Estimates, from a fitted model

# ML-estimated longitudinal sound speed [km/sec]; ML-estimated volume per atom [Å³]; ML-estimated Debye temperature Θ_D [K]
CaSeH₄O₆: 4.75, 10.94, 357
Nb₂NiC: 6.3, 13.15, 413
Zr0.56Ti0.56Ir0.98Sb0.9: 4.80, 19.44, 295
YTa₆Si₃: 5.2, 17.25, 362
BaS0.3Se0.7O4 (space group Pnma): 4.08, 15.45, 283
Ca₆Mn₂SiO₁₂: 7.6, 11.95, 554
Rb₃HCl₄: 3.06, 30.1, 174
Zr₂SiN: 7.0, 15.24, 494
Ir0.82Cr0.18O2: 6.2, 10.48, 455
PdGe₂: 4.35, 16.96, 257
Mg₀.₆Ca₀.₄: 5.7, 29.7, 354
Cs₄PdI₈: 1.89, 47.7, 91.4
AlMgSb: 4.37, 23.7, 262
Ti4.11Zr0.89Sn3: 5.3, 19.45, 341
ZnZrRu₂Sc₂: 5.3, 17.82, 316
Yb₂Sn₂HgSe₆: 3.14, 26.2, 176